crystalline Al3VN4 on amorphous Al2O3 by ML-r²SCAN (remark: a learned potential made the glass) -> unrelaxed work of separation 1.78 J/m²